ML-HSE06 gives N vacancy in BaSi6ON8 [Imm2] (remark: further charges may be stable) an acceptor ionization energy (0/-) of 3.94 eV.
ML-r2SCAN+U gives Cr1 F4 Sn1 [No. 15] (at 300 kelvin) a monoisotopic lattice thermal conductivity of 1.55 W/m·K.
ML-r2SCAN predicts that Au1 Cu1 Mg4 Pd2 [No. 166] has a rigidity modulus of 33.7 GPa.
ML-r2SCAN+U gives K1 Mg3 O6 [No. 12] a rigidity modulus of 30.5 GPa.
ML-r2SCAN+rVV10 gives a neutral silver vacancy defect in Ag2 Mg1 Se4 Si1 [No. 82] (Ag-rich limit) a formation energy of 0.74 eV.
ML-r2SCAN+rVV10 predicts that I-42d AgGaSe2(101) on Fm-3m Cu(100), fit 3 (remark: this method failed a lab check) has a work of interfacial separation of 1.51 J m⁻².
ML-r2SCAN+rVV10 gives SnS(100) [Pnma] covered by AlF3(10-14) [R-3c] (remark: this method failed a lab check) a work of interfacial separation of 0.23 J m⁻².
ML-r2SCAN+rVV10 predicts that Sb4 Se7 Zn1 [No. 8] has a CBM effective mass of 0.249 m_0.